Predictions of a model fitted to DFT for known or invented materials

[ML-r2SCAN with HSE06's shift] glassy Hf0.64Si0.36O1.24N0.507 (remark: a learned potential made the glass; this method failed a lab check): predicted Tauc optical gap = 4.1 eV
[ML-r2SCAN+rVV10] Au2Ba3As4 [C2/m, #12]: shear modulus G = 29 GPa
[ML-HSE] Tc2CaSrO8(001) surface [I-4, #82], from the bulk band edges: ionization energy = 6.2 eV
[ML-r2SCAN+rVV10] CdLi2SiTe4 [I-42m, #121], neutral silicon vacancy (V_{Si}), silicon-rich environment: E_f = 2.7 eV
[ML-r²SCAN] amorphous Si46P41Y13 oxide (remark: a learned potential made the glass): low-frequency dielectric constant = 5.2
[ML-r2SCAN+rVV10] SrO (110) (rock salt structure)–Na (110) interface (remark: this method failed a lab check): interfacial cleavage energy = 0.9 J/m2
[ML-r2SCAN+rVV10] Cs3NiO2 [P42/mnm]: bulk modulus = 26 GPa
[an ML model of the study of adsorption in HSE06 (starting from r2SCAN's structures)] Co3Fe2Sc2ZrHf2(103) surface [P4mm, #99]: adsorption energy E_ads of OH calculated with the HSE06 hybrid functional = -2.2 eV
[ML-HSE] ScFeF5 [Fmm2, #42]: clamped-ion dielectric permittivity ε(∞) = 2.2
[ML-r2SCAN+rVV10 with HSE06 band edges] I4/mmm Mn2Au(001) on P21/c LaVO4(001) (remark: this method failed a lab check): ΦBn = 0.7 eV
[ML-HSEsol] AgNi2BO4 [I-42m]: predicted E_gap = 2.4 eV
[ML-r2SCAN+rVV10 with HSE06 band edges] C20H14O2 [P-1, #2], arsenic dopant on an oxygen site (As_{O}) (remark: further charges may be stable): (0/+1) donor level above the valence band = 0.7 eV